Rough figures, taken from calculations and perturbed at random

{"compound": "rutile GeO2", "space_group": "P42/mnm", "system": "F on O's site next to a vacancy of O", "method": "approximate hybrid DFT (HSE06)", "binding energy (positive means attraction) for Fermi energy at mid-gap [eV]": -0.49}
{"compound": "2H-WS2", "space_group": "No. 194", "system": "complex formed by a missing W atom and Cl incorporated on the S sublattice (v_W–Cl_S)", "method": "approximate hybrid DFT (HSE06)", "binding energy (positive means attraction) for Cl_S^• + v_W′ -> (Cl_S–v_W)^× [eV]": 1.81}
{"compound": "m-HfO2", "system": "complex formed by S incorporated on the O sublattice and F incorporated on the O sublattice (S_O–F_O)", "method": "approximate hybrid DFT (HSE06)", "remark": "a level of F_O–S_O may be missing", "binding energy (positive means attraction) for F_O^• + S_O^× -> (F_O–S_O)^• [eV]": 0.24}
{"compound": "ZnTe", "space_group": "No. 216", "system": "complex formed by a missing Zn atom and N incorporated on the Te sublattice (v_Zn–N_Te)", "method": "approximate hybrid DFT (HSE06)", "remark": "N_Te–v_Zn can rearrange into a lower defect", "binding energy (positive means attraction) for Fermi energy at mid-gap [eV]": -1.01}
{"compound": "c-Si", "system": "Ge-vacancy complex (v_Si–Ge_Si)", "method": "approximate hybrid DFT (HSE06)", "binding energy (positive means attraction) for neutral pair from neutral constituents [eV]": 0.33}
{"compound": "hexagonal La2O3", "system": "complex formed by Ge incorporated on the La sublattice and Al incorporated on the La sublattice (Ge_La–Al_La)", "method": "approximate hybrid DFT (HSE06)", "binding energy (positive means attraction) for Al_La^× + Ge_La′′′ -> (Al_La–Ge_La)′′′ [eV]": 0.48}
{"compound": "zinc-blende CdTe", "space_group": "No. 216", "system": "complex formed by Cl incorporated on the Te sublattice and As incorporated on the Te sublattice (Cl_Te–As_Te)", "method": "approximate hybrid DFT (HSE06)", "binding energy (positive means attraction) for neutral pair from neutral constituents [eV]": 1.62}
{"compound": "alpha-Al2O3", "space_group": "No. 167", "system": "complex formed by a missing O atom and Ga incorporated on the Al sublattice (v_O–Ga_Al)", "method": "approximate hybrid DFT (HSE06)", "binding energy (positive means attraction) for Ga_Al′ + v_O^× -> (Ga_Al–v_O)′ [eV]": 2}